compound	symmetry	system	method	remark	result
trigonal CsK2Ho(PO4)2	P-3m1, No. 164	Sr_Cs center, in the growth that favours it most	ML-r2SCAN with HSE06 band edges	further charges may be stable	formation energy ΔEf with the Fermi level at the center of the bandgap 0.75 eV
rhombohedral Li4TaH9	R3, No. 146	-	ML-r2SCAN meta-GGA	-	effective hole mass 2.29 m0
ilmenite-type calcium metastannate	-	-	ML-r2SCAN meta-GGA	-	low-frequency dielectric constant 10.1
orthorhombic TiZn2Ir	Pnma, No. 62	-	ML-r2SCAN meta-GGA	-	estimated bandgap 0.00 eV
monoclinic Cs2CeBr5Cl	Cm, No. 8	-	ML-r2SCAN+U	-	estimated bandgap 1.51 eV
triclinic K2Na4Mn3ZnCd2O12	P-1, No. 2	(0 0 1) facet, from the bulk band edges	ML-r2SCAN+U	-	E_vac − E_VBM 3.00 eV
La2Cu2O5	Pmmn	-	ML-r2SCAN+U and HSE06	-	low-frequency dielectric constant 21.6
tetragonal KNdS4	P4/nbm, No. 125	-	ML-r2SCAN+rVV10	-	effective hole mass 0.57 m0
monoclinic YVO2(SeO3)2	P2_1/c, No. 14	vanadium on the yttrium site	ML-DD-RSH-CAM	further charges may be stable	transition level ε(+/0) measured from the VBM 1.54 eV
SiCO glass (atomic ratio Si:C:O = 61:26:13, density 2.517 g/cm³)	-	-	ML-r2SCAN+rVV10	a learned potential made the glass	modulus of elasticity 163 GPa
tetragonal bismuth triselenide	I4_1/amd, No. 141	P_Se center	ML-r2SCAN with HSE06 band edges	further charges may be stable	transition level ε(0/-) measured from the VBM 0.12 eV
hexagonal Zn6MoRh	P-6m2, No. 187	-	ML-r2SCAN meta-GGA	-	incompressibility 141 GPa
monoclinic Lu5AlO9	C2, No. 5	-	ML-r2SCAN meta-GGA	-	ion-clamped dielectric constant 3.73
Ti6O(0001) [P-31c] on a CaSb2O6(11-20) [P-31m] substrate	-	-	ML-r2SCAN+rVV10 with HSE06 band edges	this method failed a lab check	electron Schottky barrier 0.61 eV
GeSn (Sn fraction 0.0625)/InAlAs (In fraction 0.125) interface on GaAs(001)	-	-	ML-HSE06 + spin-orbit coupling	this method failed a lab check	valence-band edge of the first layer above that of the second layer 1.20 eV
monoclinic Ba5Y2Si6N13	P2_1, No. 4	C_N center	ML-HSE06 hybrid DFT	further charges may be stable	transition level ε(0/-) measured from the VBM 0.60 eV
Y2Pt2Ag	P4/mbm	-	ML-HSE06 hybrid DFT	-	estimated bandgap 0.00 eV
orthorhombic NdCuZrS3	Cmcm, No. 63	Cu_Zr center, in the growth that favours it most	ML-r2SCAN with HSE06 band edges	further charges may be stable	formation energy ΔEf with the Fermi level at the center of the bandgap 1.63 eV
monoclinic Y20Hf9N32	Cm, No. 8	-	ML-HSE06 hybrid DFT	-	formation energy per atom -1.77 eV atom⁻¹
LaAl0.75Y0.25O3/BaSnO3 interface on NdGaO3(001)	-	-	an ML model of a dielectric-dependent hybrid + spin-orbit coupling	this method failed a lab check	valence-band edge of the first layer above that of the second layer 0.69 eV
triclinic C20H16Br2	P-1, No. 2	-	ML-r2SCAN+rVV10	-	estimated bandgap 2.93 eV
InAsSb (Sb fraction 0.125)/In0.25Al0.75As0.25Sb0.75 interface on InP(110)	-	-	ML-HSE06 + spin-orbit coupling	this method failed a lab check	conduction-band edge of the second layer above that of the first layer 0.88 eV
hexagonal Y3Pt2Au3	P-62m, No. 189	-	ML-r2SCAN+rVV10	-	incompressibility 113 GPa
film of Zr0.6Al0.4O1.8 on 1L WSe2	-	-	ML-r2SCAN with hybrid band edges	a learned potential made the glass; this method failed a lab check	conduction-band edge of the insulator above that of the semiconductor 1.25 eV
trigonal CaYInCl6	P-31c, No. 163	-	ML-r2SCAN+rVV10	-	effective hole mass 0.93 m0
Sb3AsS4Br3Cl	P1	-	ML-r2SCAN+rVV10	-	effective hole mass 1.75 m0
orthorhombic HgTa4O11	Ima2, No. 46	-	ML-r2SCAN+U	-	low-frequency dielectric constant 74
YAsN glass (atomic ratio Y:As:N = 80:17:3)	-	-	ML-r2SCAN+rVV10	a learned potential made the glass	density 4.72 g/cm^3
monoclinic HfTi2O6	C2/c, No. 15	-	ML-r2SCAN meta-GGA	-	ion-clamped dielectric constant 5.39
tetragonal Mo9P8N4	P4/mmm, No. 123	Vac_N^{0} center, N-rich	ML-r2SCAN meta-GGA	-	energy of formation 1.42 eV
tetragonal ZnInAlSe4	I-4, No. 82	-	ML-r2SCAN and r2SCAN+rVV10	-	low-frequency dielectric constant 9.2
monoclinic MgTi3O7	P2_1/m, No. 11	-	ML-r2SCANh	without LO-TO splitting	highest Γ-point phonon frequency 889 cm^-1